Estimates from a network trained on simulations for real and hypothetical materials (not simulated directly).

Calculations on Cs2Cr3AgBiO12 in P-1 with ML-r2SCAN and HSE06 yield an electronic permittivity of 3.6.
Calculations on Sn(100) on top of LaScO3(001) with ML-r2SCAN+rVV10 (remark: this method failed a lab check) yield a work of separation of 0.8 J/m².
Calculations on ZnSb2Te4 in R-3m with ML-HSE06, on the structure from r2SCAN+rVV10 yield an electronic permittivity in HSE06 of 24.
With ML-r²SCAN, we obtain for lithium zirconium germanide (LiZr2Ge2) in P4/mbm a plasma frequency of 2.6 eV.
With an ML model of the study of adsorption in HSE06+D4 (starting from r2SCAN's structures), we obtain for the (0001) surface of La2Se3 in P-3m1 an adsorption energy of OH by HSE06+D4 of 1.3 eV.
With ML-HSE06, we obtain for the Vac(O)^{0} defect in K2LaAtO6 in Fm-3m (O-rich) a formation energy of 1.1 eV.
With ML-r²SCAN, we obtain for barium calcium fluoride (Ba6Ca7F26) in Immm (at 300 K) an isotopically pure lattice thermal conductivity of 1.7 W/(m K).
Calculations on rhombohedral Bi(01-12)/loellingite FeAs2(101) with ML-r2SCAN+rVV10 (remark: this method failed a lab check) yield a work of separation of 1.2 J/m².
Calculations on paired Au-on-In and In-on-Au antisites in Ca-Au-In compound Ca2Au9In3 in C222 (charge: 0) with ML-r²SCAN yield an energy to exchange two nearby atoms of 0.3 eV.
Calculations on sodium barium vanadium fluoride (NaBaVF6) in R-3 with ML-r2SCAN+U yield a formation energy of -3.6 eV/atom.
With ML-r2SCAN+rVV10, we obtain for thallium bromide (TlBr4) in P2_1/c a hole mass of 4 m_e.
With ML-r2SCAN with HSE06 band edges, we obtain for VN on diamond(001) (remark: this method failed a lab check) an electron barrier of 4.4 eV.
With ML-HSE06, we obtain for the O(Te) defect in sodium tin telluride (Na4SnTe4) in P-42_1c (remark: further charges may be stable) a transition level above valence band (0/-1) of 1.8 eV.
With ML-HSE06, we obtain for In3Ga6Ag3As2P4Se6 in R3 a predicted band gap of 1.2 eV.
Calculations on Al3Si3Sn2 in R-3c with ML-r²SCAN yield a plasma frequency of 3.8 eV.
With an ML model of a learned potential, we obtain for a-Si0.66Y0.25Ti0.09O1.12N0.503 a density of 3.4 g/cm³.
With ML-r2SCAN with HSE06 band edges, we obtain for Si(111) covered by ScPd, with segregated La (remark: this method failed a lab check) an electron barrier of 0.3 eV.
Calculations on the orthorhombic Bi2TeO6(110)/hexagonal BeO(10-10) heterojunction with ML-r2SCAN+rVV10 with HSE06 band edges yield a valence offset (film less substrate) of 0.8 eV.
With an ML model of a dielectric-dependent hybrid+SOC, we obtain for the BaTiO3/BaZrxTi1−xO3 (x = 0.25) heterojunction, pseudomorphic on Ba0.5Sr0.5ZrO3(001) (remark: this method failed a lab check) a hole barrier from the first layer into the second of 0.3 eV.
Calculations on Ba4Mn3SnO12 in R-3m with ML-r²SCAN yield a formation energy of -2.6 eV/atom.
Calculations on the LaxBi1−xInO3 (x = 0.5)/BaZrxTi1−xO3 (x = 0.5) heterojunction, pseudomorphic on SrTiO3(001) with an ML model of a dielectric-dependent hybrid+SOC (remark: this method failed a lab check) yield an electron barrier from the first layer into the second of -0.8 eV.
With ML-r2SCAN+rVV10, we obtain for monolayer antimonene on TaC(100) a unrelaxed work of separation of 0.9 J/m².
With ML-r2SCAN with HSE06 band edges, we obtain for the H(i) defect in rubidium platinum sulfide (RbPt2S3) in R-3m (remark: further charges may be stable) a transition level above valence band (+1/0) of 1.1 eV.
Calculations on the Ti-Ni-Re compound TiNiRe in I4mm with ML-r2SCAN+rVV10 yield a shear modulus of 92 GPa.